Ba2ZrO3 (space group Immm), (100) surface | ML-r2SCAN | E_vac − EF: 2.30 eV